* K5CuAs2 (No. 194): ML-r2SCAN+rVV10 electron effective mass 0.24 mₑ
* Sr3(SbO)2(NbO4)4 (No. 2): ML-r2SCAN meta-GGA electron effective mass 2.1 mₑ
* C21H15InO (C2): ML-r2SCAN+rVV10 electron effective mass 6 mₑ
* Ba3Ga6Te4Se8 (No. 5): ML-r2SCAN+rVV10 electron effective mass 0.5 mₑ
* Ca15Mn10HgCl51 (No. 2): ML-r2SCAN+U+rVV10 electron effective mass 5 mₑ
* RbFrPoCl6 (P312): ML-r2SCAN+rVV10 electron effective mass 1.8 mₑ
* HgSc5Cr5F30 (No. 38): ML-r2SCAN+U electron effective mass 5 mₑ
* In2GeS4 (No. 62): ML-r2SCAN meta-GGA electron effective mass 0.3 mₑ
* K2HgPo (No. 225): ML-r2SCAN+rVV10 electron effective mass 0.3 mₑ
* NaPaReBrCl7 (No. 15): ML-r2SCAN+rVV10 electron effective mass 28 mₑ
* RbLiSi2O5 (No. 111): ML-r2SCAN meta-GGA electron effective mass 0.5 mₑ
* Mn2Zn4W2S9O3 (No. 2): ML-r2SCAN+rVV10 electron effective mass 3 mₑ
* Si12H12Br4N2Pt (No. 2): ML-r2SCAN+rVV10 electron effective mass 1.6 mₑ
* Cd3InNS3 (Cm): ML-r2SCAN meta-GGA electron effective mass 0.13 mₑ
* RbKMgS2 (No. 15): ML-r2SCAN+rVV10 electron effective mass 0.3 mₑ
* Cu2ScMoO6 (No. 1): ML-r2SCAN+U electron effective mass 3 mₑ
* CdWTeO6 (No. 5): ML-r2SCAN meta-GGA electron effective mass 1.9 mₑ
* ordered KI0.2Cl0.8 (No. 12): ML-r2SCAN+rVV10 electron effective mass 0.4 mₑ
* La5Nb2O12 (No. 12): ML-r2SCAN+U electron effective mass 7 mₑ
* BiNi2AlO6 (No. 8): ML-r2SCAN+U electron effective mass 0.4 mₑ
* V4SiSe4S4 (No. 216): ML-r2SCAN+rVV10 electron effective mass 1.1 mₑ
* AlHTe (No. 62): ML-r2SCAN meta-GGA electron effective mass 0.4 mₑ
* CaEuF5 (C2/c): ML-r2SCAN meta-GGA electron effective mass 37 mₑ
* LaCe2N4 (No. 36): ML-r2SCAN meta-GGA electron effective mass 17 mₑ